These calculated values have been blurred a little, so none is exact

According to approximate HSE06, a nearest-neighbor pair of an extra, interstitial N atom and Si on the Hf site in monoclinic HfO2 (remark: N_i can rearrange into a lower defect) has a binding energy (positive if they attract) (Si_Hf(0) + N_i(+2) → Si_Hf–N_i(+2)) of 2.27 eV.